Calculated results with some random noise added

CaF2 in Fm-3m, Na on Ca's site next to O on F's site / approximate hybrid DFT (HSE06) (remark: the host may rearrange around Na_Ca–O_F(0); the host may rearrange around O_F(+1)) / complex binding energy ((Na_Ca–O_F)^{0} from Na_Ca^{-} + O_F^{+}, positive if bound): 0.95 eV
β-Si3N4 in P63/m, Hf on Si's site next to Mg on Si's site / approximate hybrid DFT (HSE06) (remark: the host may rearrange around Hf_Si–Mg_Si(+1)) / complex binding energy ((Hf_Si–Mg_Si)^{+} from Hf_Si^{0} + Mg_Si^{0} + h⁺, positive if bound): 0.77 eV